Estimates, from a fitted model

For each compound: ML-estimated energy gap [electron-volts]; ML-estimated total thermal conductivity [W/(m K)]; ML-estimated Debye temperature [kelvins]
Al₁₂MnO₂₀ is 4.45, 11, 878
NaBrO₂ is 2.98, 1.7, 236
Rb₂.₂₃Gd₂Cu₁.₇₇Se₅ is 1.88, 0.9, 194
BaAlCuS3 is 2.94, 1.0, 299
SnSe₀.₃₃S₁.₆₇ is 1.93, 3.2, 220
Fe₁.₅₇Ga₀.₄₃O₃ [R3̄c, No. 167] is 2.22, 8, 585
Rb₁₀Zn₄Ge₄S₁₇ is 3.30, 1.0, 200
C₃As₀.₂N₃.₈ is 3.58, 8, 284
YBiSbBrO₄ is 2.19, 1.5, 296
BaSO₃ is 5.89, 2.4, 295
Tb0.11Bi0.89VO4 is 2.64, 1.6, 316
LiBr₀.₈Cl₀.₂ is 7.46, 1.3, 276
AsOsSe is 0.99, 11, 392
Zn₀.₃Cd₀.₇P is 1.14, 1.8, 282
Na₂TaAgSe₄ [Fddd, No. 70] is 2.20, 0.8, 136
NbNaS₂O₇ is 3.52, 2.0, 338
SrCoS₀.₉₈W₀.₀₂O is 1.33, 2.4, 300
KSn₀.₀₇Ge₀.₉₃Br₃ is 2.64, 0.43, 142
LuP₀.₉As₀.₁S₄ is 2.95, 2.0, 249
ZnHg2Ge3S8 is 2.56, 0.9, 224
K₃Nb₂AsS₁₀.₅₆Se₀.₄₄ is 1.96, 0.9, 224
PrSbTe3 is 0.32, 0.8, 179
Sm2Tb2MoO9 is 2.76, 1.2, 412
Cd₇Bi₄S₄Br₁₈ is 2.63, 0.44, 147